Crystal & Space group & Functional & ΔE_f [eV/atom] \\
\hline
SrTa₄S₈ & P1̄, no. 2 & ML-r2SCAN+rVV10 & -1.45 \\
CuIn₂Ga & Amm2, no. 38 & ML-DFT (r2SCAN) & 0.03 \\
Sr₄Zr₃Sc₆Ag₄Pd₂ & P6/mmm, no. 191 & ML-DFT (r2SCAN) & -0.20 \\
BeSiAsP & Cc & ML-DFT (r2SCAN) & -0.38 \\
CoTi₂F₈ & C2/m, no. 12 & ML-r2SCAN+U & -3.29 \\
C23H13Cl2PO & P-1 & ML-r2SCAN+rVV10 & -0.02 \\
Ac3Lu21O32F8 & C2 & ML-DFT (r2SCAN) & -3.89 \\
Ba₂B₂O₅ & P1̄, no. 2 & ML-DFT (r2SCAN) & -2.98 \\
C₂H₇O₂N₃ & P1̄, no. 2 & ML-DFT (r2SCAN) & -0.47 \\
Ta14W & P42/mnm & ML-DFT (r2SCAN) & 0.02 \\
CsIr₂(PO₄)₃ & R3̄c, no. 167 & ML-DFT (r2SCAN) & -1.84 \\
SbP₄ & P2/m, no. 10 & ML-r2SCAN+rVV10 & 0.06 \\